Machine-learning estimates, not calculations

Calculations on face-centered cubic platinum(111) on an orthorhombic disilicon dinitride oxide (100) substrate with ML-predicted r2SCAN+rVV10 (remark: this method failed a lab check: work of separation) yield a work of separation of 2.4 J/m².

Calculations on hexagonal carbon(0001) on a hexagonal zinc(0001) substrate with ML-predicted r2SCAN+rVV10 yield a work of separation of 0.4 J/m².

Calculations on hexagonal Nb₃Se₄(101̄0) on a tetragonal tungsten disilicide (001) substrate with ML-predicted r2SCAN+rVV10 yield a work of separation of 2 J/m².

With ML-predicted r2SCAN+rVV10, we obtain for β-Co(111) on a tetragonal Ba₂ZnN₂(001) substrate (remark: this method failed a lab check: work of separation) a work of separation of 1 J/m².

Calculations on orthorhombic strontium hafnate (010) on a tetragonal Ba₂ZrO₄(001) substrate with ML-predicted r2SCAN+rVV10 yield a work of separation of 2.8 J/m².

With ML-predicted r2SCAN+rVV10, we obtain for R-3m Ti5Al2C3(0001) on Cmc21 WP2(010) a work of separation of 3.6 J/m².

With ML-predicted r2SCAN+rVV10, we obtain for ζ-Fe2N-type ditungsten carbide (111) on an orthorhombic Ba₂ZnSb₂(010) substrate (remark: this method failed a lab check: work of separation) a work of separation of 1.7 J/m².

Calculations on antifluorite dirhodium phosphide (111) on an orthorhombic nickel monosilicide (011) substrate with ML-predicted r2SCAN+rVV10 yield a work of separation of 2.9 J/m².